Learned estimates of DFT results for possibly hypothetical materials (not first-principles results)

Within ML-r²SCAN, TlMnGe2S7 in Cm, #8 is found to have an effective hole mass of 2.59 m0. Mg2Sb2As2C2O13 in C2/c, #15 was studied in ML-r²SCAN, where its effective hole mass equals 5.2 m0. YPO4 in I41/a was studied in ML-r²SCAN, where its effective hole mass equals 3.8 m0. Within ML-r²SCAN+U, Li4CoPoO6 in C2, #5 is found to have an effective hole mass of 7.0 m0. Within ML-r²SCAN, PbFCl-type LaSF is found to have an effective hole mass of 1.01 m0. Within ML-r²SCAN, GdY2TaO7 in Cmcm, #63 is found to have an effective hole mass of 1.74 m0. MgNbAsO6 in P4_2nm, #102 was studied in ML-r²SCAN, where its effective hole mass equals 1.99 m0. Within ML-r²SCAN+rVV10, C16H12ClNOS in P-1, #2 is found to have an effective hole mass of 8.9 m0. Within ML-r²SCAN, averaged at 300 K, over all directions, Ga4GeS4 in Pa-3, #205 is found to have an avg. m_h* of 1.17 m0. SrPb2F8 in I422 was studied in ML-r²SCAN, where its effective hole mass equals 4.7 m0. Within ML-r²SCAN, BaSrGa4O8 in Imm2 is found to have an effective hole mass of 5.5 m0. Within ML-r²SCAN, Na2AgP2O7 in C2 is found to have an effective hole mass of 7.1 m0. Bi2O2ICl in I4/mmm, #139 was studied in ML-r²SCAN+rVV10, where its effective hole mass equals 0.98 m0. RbLu(CO3)2 in P1, #1 was studied in ML-r²SCAN, where its effective hole mass equals 5.9 m0. Ga2MnVO6 in R3 was studied in ML-r²SCAN+U, where its effective hole mass equals 4.1 m0. CaPdF4 in I4/mcm, #140 was studied in ML-r²SCAN+rVV10, where its effective hole mass equals 9.4 m0. Within ML-r²SCAN+rVV10, C15H12N4O4 in P-1, #2 is found to have an effective hole mass of 8.7 m0. Zn3(BO3)2 in Cm, #8 was studied in ML-r²SCAN, where its effective hole mass equals 2.92 m0. Within ML-r²SCAN, Bi2ZrO5 in P2_1/c, #14 is found to have an effective hole mass of 2.31 m0. Within ML-r²SCAN, K2Ca2WO6 in R-3m, #166 is found to have an effective hole mass of 3.00 m0. Within ML-r²SCAN+rVV10, Y2GeCl2 in P1, #1 is found to have an effective hole mass of 1.05 m0. ZnAlAsS in R3m, #160 was studied in ML-r²SCAN, where its effective hole mass equals 0.50 m0. Li3VO4·8H2O in P1, #1 was studied in ML-r²SCAN+rVV10, where its effective hole mass equals 25.9 m0. Within ML-r²SCAN+U, Ho2Co(SO4)2(RuO3)2 in P2/m, #10 is found to have an effective hole mass of 7.5 m0. C10H15N9Sn in P-1, #2 was studied in ML-r²SCAN+rVV10, where its effective hole mass equals 7.9 m0. Within ML-r²SCAN+rVV10, C6H5BrN2O2 in P-1, #2 is found to have an effective hole mass of 5.7 m0. AlSbB2O6 in C2/c was studied in ML-r²SCAN, where its effective hole mass equals 2.60 m0. Ba5Si8O21 in C2/c, #15 was studied in ML-r²SCAN+rVV10, where its effective hole mass equals 15.7 m0. Within ML-r²SCAN, BaMgZnV2O8 in Iba2, #45 is found to have an effective hole mass of 6.6 m0. Within ML-r²SCAN+rVV10, Tl2PtMn2S6 in P-31m, #162 is found to have an effective hole mass of 0.79 m0. Within ML-r²SCAN+rVV10, Ta3MnCu3NiF32 in Pmm2, #25 is found to have an effective hole mass of 7.5 m0. Within ML-r²SCAN+U, Cu2InF6 in P-1, #2 is found to have an effective hole mass of 9.5 m0.